Formula; Theory; Remark; Separation work [J m-2]
Pt (111)/YSi (010); ML-r2SCAN+rVV10; this method failed a lab check; 3.96
Tl (0001)/LiAlO2 (100); ML-r2SCAN+rVV10; this method failed a lab check; 0.35
TiN (001)/RuB2 (210); ML-r2SCAN+rVV10; this method failed a lab check; 2.09
Ni (111)/W2C (111); ML-r2SCAN+rVV10; this method failed a lab check; 3.96
Pd (111)/NiSi2 (110); ML-r2SCAN+rVV10; this method failed a lab check; 4.11
CuZn (110)/β-silicon nitride-structured Si3N4 (0001); ML-r2SCAN+rVV10; this method failed a lab check; 1.55
Sn (100)/YTaO4 (010); ML-r2SCAN+rVV10; this method failed a lab check; 0.38
Zn (0001)/HfGeO4 (112); ML-r2SCAN+rVV10; this method failed a lab check; 1.16
Pt3Sn (111)/Nb2O5 (100); ML-r2SCAN+rVV10; this method failed a lab check; 0.85
K (110)/Sr-terminated SrHfO3 (101); ML-r2SCAN+rVV10; this method failed a lab check; 0.44
Ni (111)/MoB2 (10−14); ML-r2SCAN+rVV10; this method failed a lab check; 4.02
AgMg (110)/V-terminated VB2 (0001); ML-r2SCAN+rVV10; this method failed a lab check; 3.15
Pb (001)/TaC (001); ML-r2SCAN+rVV10; this method failed a lab check; 0.95
W (110)/V-terminated V3Si (111); ML-r2SCAN+rVV10; this method failed a lab check; 4.94
Fe (110)/KBr (001); ML-r2SCAN+rVV10; this method failed a lab check; 0.50
Ca(111) on MgF2(100) (rutile structure); ML-r2SCAN+rVV10; this method failed a lab check; 0.63